{"formula": "SrMnO(AlO3)", "sg": "Pnma", "case": "at 300 K", "xc": "ML-r2SCAN+U", "isotopically pure lattice thermal conductivity [W/(m K)]": 4.6}
{"formula": "BiGaRbH", "sg": "P3m1", "xc": "ML-r²SCAN", "electronic contribution to the dielectric constant from r2SCAN": 10.9}
{"formula": "KTeF5", "sg": "Pnma", "case": "(100) surface plane", "xc": "ML-r2SCAN+rVV10", "E_vac − E_VBM [eV]": 7.49}
{"formula": "a-Hf-Nb-Al-O (cation ratio Hf:Nb:Al = 53:25:22)", "xc": "ML-r²SCAN", "remark": "a learned potential made the glass", "ε(0)": 17.8}
{"formula": "SnMg3Cl8", "sg": "I41/amd", "xc": "ML-HSE", "ε_inf": 3.19}
{"formula": "Sr2GeSe4", "sg": "Ama2", "xc": "ML-r2SCAN+rVV10", "hole effective mass [m₀]": 1.38}
{"formula": "α-In2Se3 monolayer (tetrahedral In down) supported on Zn(0001)", "xc": "ML-r2SCAN+rVV10 with HSE06 band edges", "remark": "this method failed a lab check", "φ_Bn [eV]": 0.24}
{"formula": "InCdBa2", "sg": "Fm-3m", "xc": "ML-r²SCAN", "plasma energy [eV]": 3.92}
{"formula": "AlBiTeO6", "sg": "P312", "case": "V_Al⁰ defect, Al-rich", "xc": "ML-r²SCAN", "ΔE_f [eV]": 12.09}
{"formula": "In0.875Ga0.125As0.4375P0.5625/In0.3125Ga0.6875As0.5625Sb0.4375 on In0.625Al0.375As(001)", "xc": "ML-HSE06 + spin-orbit coupling", "remark": "this method failed a lab check", "band offset VBM(In0.875Ga0.125As0.4375P0.5625) − VBM(In0.3125Ga0.6875As0.5625Sb0.4375) [eV]": -0.61}
{"formula": "UTl3F7", "sg": "Cm", "xc": "ML-r2SCAN+U and HSE06", "ε_inf": 2.93}
{"formula": "LiCaCuSnP4", "sg": "I-4", "xc": "ML-r2SCAN+rVV10", "bulk modulus B [GPa]": 60}
{"formula": "amorphous yttrium-carbon (49 at.% Y and 51 at.% C, density 2.352 g/cm³)", "xc": "ML-r2SCAN+rVV10", "remark": "a learned potential made the glass", "tensile modulus [GPa]": 99}
{"formula": "amorphous tellurium-selenium (79 at.% Te and 21 at.% Se)", "xc": "ML-r2SCAN+rVV10", "remark": "a learned potential made the glass", "E_form [eV/atom]": 0.11}
{"formula": "PdNi4Hf", "sg": "Ibca", "xc": "ML-r²SCAN", "shear modulus G [GPa]": 91}
{"formula": "amorphous La63Ba25Y12 oxide", "xc": "ML-r2SCAN+rVV10", "remark": "a learned potential made the glass", "density (d) [g cm⁻³]": 5.80}
{"formula": "Nb4TiS4", "sg": "Cm", "case": "(10-1) surface plane", "xc": "an ML model of the study of adsorption in HSE06+D4 (starting from r2SCAN's structures)", "ΔE_H* (HSE06+D4) [eV]": -0.37}
{"formula": "Cs8Mg3Nb2Zn2W2O20", "sg": "P-1", "xc": "ML-r²SCAN", "estimated band-gap energy [eV]": 3.39}
{"formula": "PtS2 monolayer supported on Pd(111)", "xc": "ML-r2SCAN+rVV10 with HSE06 band edges", "remark": "this method failed a lab check", "φ_Bn [eV]": 1.26}
{"formula": "RhMg", "sg": "I41/a", "xc": "ML-r²SCAN", "room-temperature resistivity [μΩ cm]": 10.8}
{"formula": "HfTaSi", "sg": "Fmmm", "case": "(010) surface", "xc": "ML-RPBE", "energy of nitrogen adsorption with the revised Perdew–Burke–Ernzerhof (RPBE) functional [eV]": -2.18}
{"formula": "amorphous indium-arsenic-sulfur (27 at.% In, 36 at.% As and 37 at.% S)", "xc": "ML-r2SCAN+D3", "remark": "a learned potential made the glass", "E_form [eV/atom]": -0.36}
{"formula": "KTaO3/NaSbO3 on SrTiO3(001)", "xc": "an ML model of a dielectric-dependent hybrid + spin-orbit coupling", "remark": "this method failed a lab check", "band offset CBM(NaSbO3) − CBM(KTaO3) [eV]": -1.04}
{"formula": "La2Pd6Rh3", "sg": "P-62m", "case": "(10-10) surface", "xc": "ML-RPBE", "energy of carbon adsorption with the revised Perdew–Burke–Ernzerhof (RPBE) functional [eV]": 2.01}